Compound	Symmetry	Case	Method	Ionisation energy [eV]
Al2BaS2Se2	#66	(011) facet	ML-r2SCAN+rVV10	6.39
MgO8P5	#119	(110) facet	ML-DFT (r2SCAN)	5.66
AlClF4	#140	(100) facet	ML-DFT (r2SCAN)	8.71
potassium lanthanum sulfide (KLaS2)	#166	(0001) facet	ML-DFT (r2SCAN)	2.75
As2GaRb2	#14	(10-2) facet	ML-r2SCAN+rVV10	2.59
GeO8Te3	#86	(100) facet	ML-r2SCAN+rVV10	7.28
Ga2MgN2	#156	(11-20) facet	ML-DFT (r2SCAN)	4.28
La4Mn3O12	#64	(110) facet	ML-r2SCAN+rVV10	4.92